Machine-learning estimates, not calculations

estimated HSE predicts that Al_Ga-N_i in β-gallium sesquioxide has an association energy (Al_Ga^0 + N_i^- → (Al_Ga-N_i)^-, positive means attraction) of 0.14 eV.
ML-predicted HSE predicts that Be_Al-Zr_Al in corundum (aluminum(III) oxide) has an association energy (Be_Al^- + Zr_Al^0 → (Be_Al-Zr_Al)^-, positive means attraction) of 0.37 eV.
estimated HSE gives P_As-H_i in zinc-blende gallium monoarsenide an association energy (Fermi energy at the valence band edge, positive means attraction) of 0.42 eV.
ML-estimated HSE gives F_i-Mn_i in baddeleyite (zirconium(IV) oxide) an association energy (F_i^0 + Mn_i^3+ → (F_i-Mn_i)^3+, positive means attraction) of 0.95 eV.
ML-predicted HSE gives La_Al-Li_i in wurtzite aluminium nitride in #186 an association energy (neutral pair from neutral constituents, positive means attraction) of 0.49 eV.
ML-predicted HSE gives As_N-La_Ga in wurtzite gallium mononitride in #186 an association energy (Fermi energy at the valence band edge, positive means attraction) of 0.44 eV.
ML-HSE predicts that Cu_Ge-Sb_Ge in rutile germanium(IV) oxide in #136 has an association energy (Cu_Ge^3- + Sb_Ge^+ → (Cu_Ge-Sb_Ge)^2-, positive means attraction) of 1.3 eV.
surrogate HSE predicts that Lu_Hf-V_Hf in monoclinic hafnium(IV) oxide has an association energy (Lu_Hf^- + V_Hf^4- → (Lu_Hf-V_Hf)^5-, positive means attraction) of -0.67 eV.
ML-estimated HSE gives Zn_Si-V_Si in quartz (silicon(IV) oxide) in #154 an association energy (neutral pair from neutral constituents, positive means attraction) of 2.68 eV.
ML-predicted HSE gives Cu_Hf-F_O in hafnium zirconate in #7 (chemically ordered alloy) an association energy (Fermi energy at mid-gap, positive means attraction) of 1.03 eV.
ML-HSE predicts that Sr_Ge-Ni_i in diamond-cubic germanium has an association energy (Sr_Ge^+ + Ni_i^0 → (Sr_Ge-Ni_i)^+, positive means attraction) of 0.76 eV.
ML-estimated HSE gives P on Ga's site next to interstitial Sb in zinc-blende GaSb in F-43m an association energy (P_Ga^0 + Sb_i^+ → (P_Ga-Sb_i)^+, positive means attraction) of 1.24 eV.
estimated HSE predicts that B on In's site next to Ge on In's site in bixbyite In2O3 in Ia-3 has an association energy (B_In^0 + Ge_In^+ → (B_In-Ge_In)^+, positive means attraction) of 0.17 eV.
ML-predicted HSE gives Pt_Si-V_Si in beta-carborundum an association energy (Pt_Si^- + V_Si^- → (Pt_Si-V_Si)^2-, positive means attraction) of 0.61 eV.
ML-predicted HSE gives Mg_Ga-V_P in zinc-blende gallium monophosphide an association energy (Fermi energy at mid-gap, positive means attraction) of 0.99 eV.
ML-predicted HSE gives Ga on Zn's site next to P on O's site in wurtzite ZnO in P63mc an association energy (Ga_Zn^+ + P_O^0 → (Ga_Zn-P_O)^+, positive means attraction) of 0.19 eV.
surrogate HSE predicts that N_O-Sn_Hf in zircon-type hafnium(IV) silicate has an association energy (Fermi energy at the valence band edge, positive means attraction) of 0.15 eV.
ML-predicted HSE gives In_W-Re_W in 2H-tungsten(IV) selenide an association energy (In_W^- + Re_W^+ → (In_W-Re_W)^0, positive means attraction) of 0.44 eV.
surrogate HSE gives N_B-Zr_B in hexagonal boron nitride an association energy (neutral pair from neutral constituents, positive means attraction) of 1.82 eV.
ML-estimated HSE gives a defect pair of K incorporated on the Ti sublattice and Re incorporated on the Ti sublattice in antiferrodistortive strontium titanate an association energy (K_Ti^- + Re_Ti^3+ → (K_Ti-Re_Ti)^2+, positive means attraction) of 0.23 eV.
estimated HSE predicts that Al_Si-Sr_Si in sinoite (disilicon dinitride oxide) has an association energy (neutral pair from neutral constituents, positive means attraction) of 1.16 eV.
ML-predicted HSE gives Se_N-Cr_i in beta-trisilicon tetranitride in #176 an association energy (Fermi energy at mid-gap, positive means attraction) of -0.17 eV.
ML-HSE predicts that a pair made of the chlorine interstitial and the vanadium interstitial in diamond cubic elemental silicon in #227 has an association energy (Cl_i^+ + vanadium_i^0 → (Cl_i-vanadium_i)^+, positive means attraction) of 1.07 eV.
estimated HSE gives Fe_Sn-V_O in rutile tin(IV) oxide in #136 an association energy (Fe_Sn^0 + V_O^+ → (Fe_Sn-V_O)^+, positive means attraction) of 0.37 eV.